Estimated by a model fitted to DFT

According to ML-estimated HSE, aluminum-site scandium complexed with aluminum-site calcium in wurtzite AlN has an association energy for Fermi energy at mid-gap (positive = bound) of -0.04 eV.
At the ML-estimated HSE level, copper in an interstitial position complexed with silicon-site phosphorus in 4H-CSi shows an association energy for P(Si)⁺ + Cu(i)⁻ -> (P(Si)–Cu(i))⁰ (positive = bound) of 0.84 eV.
According to ML-estimated HSE, zirconium-site tantalum complexed with zirconium-site tin in monoclinic O2Zr (P21/c, #14) has an association energy for Fermi energy at mid-gap (positive = bound) of 0.09 eV.
At the ML-estimated HSE level, N on O's site next to N on O's site in monoclinic HfO2 (P21/c) shows an association energy for Fermi energy at mid-gap (positive = bound) of -0.29 eV.
According to ML-estimated HSE, interstitial Fe next to interstitial Si in diamond cubic Si (Fd-3m) has an association energy for neutral pair from neutral constituents (positive = bound) of 1.55 eV.
At the ML-HSE level, chromium in an interstitial position complexed with a gallium monovacancy in wurtzite GaN shows an association energy for V(Ga)³⁻ + Cr(i)⁺ -> (V(Ga)–Cr(i))²⁻ (positive = bound) of 3.91 eV.
According to ML-HSE, a zinc antisite on the gallium site complexed with indium-site aluminum in GaInO4Zn (P2/m, #10) (ordered alloy phase) has an association energy for Al(In)⁰ + Zn(Ga)⁻ -> (Al(In)–Zn(Ga))⁻ (positive = bound) of 0.07 eV.
According to ML-estimated HSE, Ag on Si's site next to Sr on Si's site in Si2N2O (Cmc21) has an association energy for Ag(Si)⁻ + Sr(Si)²⁻ -> (Ag(Si)–Sr(Si))³⁻ (positive = bound) of -0.05 eV.
According to estimated HSE, gallium-site lithium complexed with gallium-site copper in zinc-blende AsGa (F-43m, #216) has an association energy for Cu(Ga)²⁻ + Li(Ga)²⁻ -> (Cu(Ga)–Li(Ga))⁴⁻ (positive = bound) of -1.19 eV.
According to ML-HSE, copper in an interstitial position complexed with oxygen-site carbon in hexagonal La2O3 has an association energy for neutral pair from neutral constituents (positive = bound) of 2.79 eV.
At the estimated HSE level, an oxygen monovacancy complexed with aluminum-site lithium in α-Al2O3 (R-3c, #167) shows an association energy for Li(Al)²⁻ + V(O)⁰ -> (Li(Al)–V(O))²⁻ (positive = bound) of 0.24 eV.
According to ML-predicted HSE, gallium-site strontium complexed with gallium-site molybdenum in beta-Ga2O3 has an association energy for neutral pair from neutral constituents (positive = bound) of 2.76 eV.
According to estimated HSE, Si on Be's site next to Zr on Be's site in wurtzite BeO (P63mc) has an association energy for Si(Be)⁰ + Zr(Be)⁺ -> (Si(Be)–Zr(Be))⁺ (positive = bound) of 1.35 eV.
At the ML-estimated HSE level, titanium-site zinc complexed with titanium-site molybdenum in rutile O2Ti shows an association energy for Mo(Ti)²⁺ + Zn(Ti)²⁻ -> (Mo(Ti)–Zn(Ti))⁰ (positive = bound) of 0.41 eV.
According to surrogate HSE, Hf on Mg's site next to S on O's site in MgO (Fm-3m) has an association energy for Hf(Mg)²⁺ + S(O)⁰ -> (Hf(Mg)–S(O))²⁺ (positive = bound) of 0.07 eV.
At the ML-estimated HSE level, Nb on C's site next to Si on C's site in C (Fd-3m) shows an association energy for Nb(C)⁻ + Si(C)⁰ -> (Nb(C)–Si(C))⁻ (positive = bound) of -0.69 eV.